Q: What does ML-r²SCAN+U shifted to the HSE06 gap give for the copper rhenium molybdenum selenide Cu2ReMoSe6 (I4/m)?
A: The onset of direct absorption at 1 per μm is 0.93 eV.

Task: estimate the ML-r²SCAN shifted to the HSE06 gap result for Ba2Sr2I6O (P-1).
Answer: onset of direct absorption at 1 per μm 4.89 eV

Task: estimate the ML-r²SCAN+U shifted to the HSE06 gap result for the cerium strontium tantalum oxide CeSr2TaO6 (C2/c).
Answer: onset of direct absorption at 1 per μm 2.92 eV

Task: estimate the ML-r²SCAN shifted to the HSE06 gap result for Rb10Sr3Ca2Ir5O20 (P-4m2).
Answer: onset of direct absorption at 1 per μm 1.68 eV

Q: What does ML-r²SCAN+rVV10 shifted to the HSE06 gap give for CsLi8Cu16Ag7Br28Cl4 (C2)?
A: The onset of direct absorption at 1 per μm is 3.01 eV.

Q: What does ML-r²SCAN shifted to the HSE06 gap give for the neodymium indium oxide Nd3In5O12 (Ia-3d)?
A: The onset of direct absorption at 1 per μm is 3.78 eV.

Task: estimate the ML-r²SCAN+rVV10 shifted to the HSE06 gap result for C8N10O4 (P-1).
Answer: onset of direct absorption at 1 per μm 2.64 eV

Q: What does ML-r²SCAN shifted to the HSE06 gap give for Li2Zn2OTe2 (C2/m)?
A: The onset of direct absorption at 1 per μm is 2.75 eV.

Q: What does ML-r²SCAN shifted to the HSE06 gap give for La3VH6S8I2Cl3 (P-1)?
A: The onset of direct absorption at 1 per μm is 3.05 eV.

Task: estimate the ML-r²SCAN shifted to the HSE06 gap result for LiTeO2Br (P21/m).
Answer: onset of direct absorption at 1 per μm 3.87 eV

Task: estimate the ML-r²SCAN shifted to the HSE06 gap result for Na12Ca7H21Cl5 (P-6).
Answer: onset of direct absorption at 1 per μm 5.01 eV

Q: What does ML-r²SCAN+U shifted to the HSE06 gap give for the thallium sodium uranium bromide TlNaUBr6 (P-31c)?
A: The onset of direct absorption at 1 per μm is 3.13 eV.